Machine-learning estimates, not calculations

Formula, Symmetry, System, Theory, Remark, Result
β-Ga2O3, C2/m, interstitial Ga atom as a nearest neighbour of P at a site normally held by O, ML-HSE06, -, binding energy (Fermi level at the conduction band's bottom) 1.13 eV
zinc-blende CdTe, -, Sc_Cd substitutional defect with an extra Ni atom between lattice sites as its nearest neighbour, ML-predicted HSE06, shallow levels aren't counted, location of ε(+3/+2) above the valence band edge 0.06 eV
tungstenite (WS2), P63/mmc, 1NN complex of a single Ti atom replacing W with N on the S sublattice, surrogate HSE06, -, charge-neutral pair binding energy 0.26 eV
CoSi2, Fm-3m, "Mo migration by the vacancy mechanism, fluorite-type, on Si's site, paired with a vacancy of Si", ML-estimated r2SCAN, -, migration enthalpy 2.13 eV